All results below come from a machine-learned surrogate that estimates what the named method would give; none is a calculation or measurement. Some random noise has been added.

The predicted work of separation (relaxed separated slabs minus the joined interface, per unit area, with the impurity on its preferred side) for the Sn(100)-on-ZrN(001) (rock salt structure) interface carrying 10.5 atoms/nm² of S (remark: this method has passed no lab check, and failed one on pairs that react), using surrogate r2SCAN+rVV10, is 0.6 J/m^2.
Our surrogate r2SCAN+rVV10 estimate of the relaxed work of separation (cost per unit area of detaching the film, with the impurity on the more favourable face) for a film of Ni(001) on MgGa2O4(001) (spinel structure) with Cl at 4.3 atoms per nm² at the interface (remark: this method failed a lab check: a work of adhesion's change between two substrates) is 0.3 J/m^2.
Q: What is the surrogate r2SCAN+rVV10 relaxed film-substrate work of separation for the Au(111)/B-terminated NbB2(0001) (aluminium diboride structure) stack with Mn at an areal density of 9.0 nm^-2 between the layers (remark: this method has passed no lab check, and failed one on pairs that react)? A: 2.99 J/m^2.
In the case of TiSi2(111) (C49 structure) coated with TiN(001), with 8.7 O atoms per square nanometre at the boundary (remark: this method has passed no lab check, and failed one on pairs that react), the impurity-modified work of separation from surrogate r2SCAN+rVV10 is about 0.36 J/m^2.
Our surrogate r2SCAN+rVV10 estimate of the relaxed work of separation (impurity left on the energetically preferred surface) for the Cu3Au(111)/Al-terminated Ti2AlN(0001) (211 MAX structure) junction incorporating a sheet density of 3.0e14 H atoms per cm² (remark: this method has passed no lab check, and failed one on pairs that react) is 3.0 J/m^2.
Property: pairing energy (neutral pair from neutral constituents, positive if bound); system: the Cu–Ag complex (Cu<sub>i</sub>–Ag<sub>i</sub>) in GaSb-I; surrogate HSE06 value: 0.39 eV.
The surrogate r2SCAN+rVV10 value of the relaxed separation work (lower of the values for leaving the impurity on the film or on the substrate) for RuAl(110) on Hf-terminated SrHfO3(101) (orthorhombic perovskite structure) with 6.8 atoms of H per square nanometre where the two meet (remark: this method failed a lab check: a work of adhesion's change between two substrates) is 1.2 J/m^2.
Within surrogate HSE06, the binding energy (positive if they attract) (between neutral defects) for the complex formed by an interstitial O atom and Y at the Si position (O_i–Y_Si) in zinc-blende Si0.5Ge0.5 (F-43m, no. 216, an ordered alloy) comes to about 1.3 eV.
Within the surrogate r²SCAN approximation, the dopant segregation energy (best interface site relative to the semiconductor interior, negative if the interface is preferred) for the Pd/Si(110) heterointerface hosting a single Mn interstitial (remark: an idealized interface) takes the value -2.16 eV.
Modelling a defect pair of a Pd interstitial defect and an Al interstitial defect in zinc-blende SiGe (an ordered alloy) with surrogate HSE06, one finds that the pairing energy for neutral pair from neutral constituents (energy released on pairing) is about 0.9 eV.
When a vacancy of Hf next to C on O's site in monoclinic HfO2 (P21/c) is treated with surrogate HSE06, the binding energy (positive if they attract) (between neutral defects) is 6.4 eV.
The best-site segregation energy for Mg substituting for Si located at the Si(100)/ZrNi3 (relaxed from COD 1523228) boundary (remark: an idealized interface), according to surrogate r²SCAN, is about -2.8 eV.
For a system consisting of the Te-Na pair (Te_Se–Naᵢ) in 2H-WSe₂ (P6₃/mmc), the surrogate HSE06 complex binding energy for neutral pair from neutral constituents (positive = bound) is 0.6 eV.
The relaxed work of separation (cost per unit area of detaching the film, with the impurity on the more favourable face) for the RuAl(110)/Y-terminated YB2(11-21) (aluminium diboride structure) interface after the addition of an amount of H equivalent to 0.79 ML (remark: this method has passed no lab check, and failed one on pairs that react), according to surrogate r2SCAN+rVV10, is 2.3 J/m^2.
This section concerns Mo(110) on ZrN(110) (rock salt structure) with 4.5e14 P atoms per square centimetre trapped beneath the film (remark: not checked against measurements), whose relaxed work of adhesion in surrogate r²SCAN is 2.3 J/m^2.
